Output of a DFT surrogate for known or invented materials (not simulated directly):

crystal; space group; case; method; remark; IP [eV]
Nd2YB3O9; C2/c; (10-1) surface; ML-DFT-r2SCAN; 4f levels left out; 6.3
BaCd2Sb2; I41/amd; (105) surface; ML-DFT-r2SCAN; -; 4.0
K2HfO3; Pnma; (101) surface; ML-r²SCAN+rVV10; -; 3.6
NaGeP; P4̄3m, cubic; (100) facet; ML-r²SCAN+rVV10; -; 3.5
Be10As2S7; Cmc21; (130) surface; ML-DFT-r2SCAN; -; 5.8
KSrLaMoO₆; F4̄3m, cubic; (210) facet; ML-DFT-r2SCAN; -; 4.8
Ge₃As₄; P4̄3m, cubic; (331) facet; ML-DFT-r2SCAN; -; 5.1
AgAu(OH)2; C2; (001) surface; ML-r²SCAN+rVV10; -; 4.8
AgScSe₂; R3̄m, rhombohedral; (101̄4) facet; ML-DFT-r2SCAN; -; 5.4
Li₃GaSe₄; P1̄, triclinic; (11̄0) facet; ML-r²SCAN+rVV10; -; 5.3
LiCaAsO₄; Imma, orthorhombic; (001) facet; ML-r²SCAN+U; -; 6.9
Ca₃MgO₄; Cmmm, orthorhombic; (201) facet; ML-DFT-r2SCAN; -; 4.3
Cs2ThCl8; C2/m; (100) surface; ML-r²SCAN+rVV10; -; 6.8
Mn2S3O8; C2/c; (110) surface; ML-r²SCAN+U; -; 6.4
MnCu₃O₅; Cmcm, orthorhombic; (130) facet; ML-r²SCAN+U+rVV10; -; 5.8
LaMg₂ZnP₃; P6₃/mmc, hexagonal; (101̄0) facet; ML-DFT-r2SCAN; -; 4.5
PtS₂; R3̄m, rhombohedral; (0001) facet; ML-r²SCAN+rVV10; -; 6.2
CaHfN₂; R3̄m, rhombohedral; (0001) facet; ML-DFT-r2SCAN; -; 2.1
BiSbCl₈; P2₁/c, monoclinic; (100) facet; ML-DFT-r2SCAN; -; 8.1
ordered Sr₁.₅Ca₀.₅GeO₃; P3̄m1, trigonal; (101̄0) facet; ML-DFT-r2SCAN; -; 3.8
CdZnSe2; P-4m2; (112) surface; ML-DFT-r2SCAN; -; 5.9
MgTcSi₆₂; R3m, rhombohedral; (112̄6) facet; ML-r²SCAN+rVV10; -; 4.9
BeInScSiN₄; Pc, monoclinic; (010) facet; ML-DFT-r2SCAN; -; 4.8
Mg₂BeZnSi₄P₈; P2₁, monoclinic; (100) facet; ML-r²SCAN+rVV10; -; 5.4
MgCdScAlSe₅; R3m, rhombohedral; (112̄0) facet; ML-r²SCAN+rVV10; -; 5.7
ordered Mg₀.₂Cd₀.₈Te; I4̄, tetragonal; (120) facet; ML-DFT-r2SCAN; -; 5.7
RbSbTeO6; Imma; (011) surface; ML-DFT-r2SCAN; -; 4.6
BeInCl₃; C2/m, monoclinic; (010) facet; ML-r²SCAN+rVV10; -; 6.4
Sr₂MgCa₂Ge₂H₁₀; C2/c, monoclinic; (111) facet; ML-DFT-r2SCAN; -; 3.7
Cd₃Zr₂O₇; Cmcm, orthorhombic; (100) facet; ML-DFT-r2SCAN; -; 5.9
ordered SnSe₀.₅S₀.₅; P2₁/m, monoclinic; (101) facet; ML-r²SCAN+rVV10; -; 4.8
Li4Zn2HfZr3N8; R-3m; (10-11) surface; ML-DFT-r2SCAN; -; 3.9